In place of calculations or measurements, all entries below give a machine-learned model's estimate of what the named method would yield. Some random noise has been added.

[ML-estimated r2SCAN] The dopant segregation energy (positive if the dopant prefers the semiconductor interior to every interface site) for interstitial Nb at the interface of SiGe (110) with an overlayer of V<sub>5</sub>Si<sub>3</sub> (remark: an idealized interface) is -2.86 eV.
Result for the hydrogen-silver pair (H_i–Ag_Sn) in rutile SnO2 (No. 136), ML-estimated HSE06 level, association energy for neutral defects (positive means attraction): 2.1 eV.
ML-estimated r²SCAN+rVV10 relaxed work of separation (cost per unit area of detaching the film, with the impurity on the more favourable face) for Sn (100)/MoN (0001) (δ-MoN type) with 7.0e14 Mn atoms per square centimetre between film and substrate (remark: this method has passed no lab check, and failed one on pairs that react): 2.20 J/m2.
ML-estimated HSE06 interstitial binding energy (relative to the existing neutral cluster and a distant neutral interstitial, positive if bound) for the defect in diamond-cubic germanium made by adding a single Ti interstitial to a cluster of four Be substituted next to a vacancy: 2.3 eV.
We report the ML-estimated r²SCAN+rVV10 relaxed adhesion energy (work per area to split the interface, minimized over which surface keeps the impurity) for Pt (001) bonded to SrF<sub>2</sub> (111) (fluorite type) with Cr at 0.60 monolayer coverage in between (remark: this method failed a lab check: a work of adhesion's change between two substrates) as 1.3 J/m2.
Applied to the Bi-Sc pair (Bi_{N}–Sc_{i}) in alpha-gallium mononitride, ML-estimated HSE06 gives the binding energy Eb (neutral defects, isolated defects minus complex) as 0.3 eV.
In ML-estimated HSE06, the association energy (energy released on pairing) for neutral pair from neutral constituents associated with vanadium on a lattice site complexed with O on a lattice site in germanium (Ge) is 2.8 eV.
Entry for Ti at the Mo position paired with vanadium at the Mo position in 2H-molybdenum(IV) sulfide (P6$_3$/mmc): ML-estimated HSE06 pair binding energy for neutral pair from neutral constituents (isolated defects minus complex) = 0.0 eV.
Using ML-estimated r2SCAN, we find that the segregation energy (dopant energy at the best interface site minus that inside the semiconductor) for a substitutional P atom at the plane of contact between RhGe and Si (001) (remark: an idealized interface) is -0.9 eV.
Based on ML-estimated r2SCAN, the relaxed work of separation for the Ag (001)-on-W-terminated WC (0001) (tungsten carbide type) interface carrying 3.4 S atoms per square nanometre (remark: not checked against measurements) is estimated at 1.0 J/m2.
This section concerns a layer of Ag (111) on a substrate of MoB<sub>2</sub> (01-12) (rhombohedral MoB<sub>2</sub> type) with O at an areal density of 13.9 nm^-2 sandwiched between them (remark: not checked against measurements), whose interfacial work of separation in ML-estimated r2SCAN is about 1.0 J/m2.
The ML-estimated r2SCAN value of the relaxed work of adhesion for In (101) on Ti<sub>5</sub>Si<sub>3</sub> (10-10) (Mn5Si3 type) with B at 1 monolayer coverage trapped beneath the film (remark: not checked against measurements) is 1.0 J/m2.
For a substitutional vanadium impurity at the silicon site complexed with an interstitial silver atom in ZrSiO4 (I41/amd, No. 141), the binding energy (positive if they attract) (between neutral defects) expected from ML-estimated HSE06 is about 0.7 eV.
In ML-estimated r2SCAN, the film-substrate work of separation (including relaxation, with the impurity remaining on the surface where it is more stable) associated with a layer of Co (0001) on a substrate of TiN (110) (rock salt type) with B impurities at 3.2e14 cm⁻² sandwiched between them (remark: not checked against measurements) is about 4.05 J/m2.
According to ML-estimated r²SCAN+rVV10, the film-substrate work of separation (including relaxation, with the impurity remaining on the surface where it is more stable) for an interface holding a sheet density of 8.3e14 O atoms per cm² between Cd (0001) and Ti<sub>2</sub>N (110) (anti-rutile type) (remark: this method has passed no lab check, and failed one on pairs that react) equals 0.7 J/m2.
Based on ML-estimated r2SCAN, the relaxed separation work (lower of the values for leaving the impurity on the film or on the substrate) for SiO<sub>2</sub> (0001) (quartz structure) covered first with an amount of Cl equivalent to 0.55 ML and then with W (110) (remark: not checked against measurements) is estimated at 0.1 J/m2.
For a pair made of a missing P atom and an interstitial Hf atom in 3C-GaP, we find the ML-estimated HSE06 binding energy (positive if they attract) (between neutral defects) to be 2.75 eV.
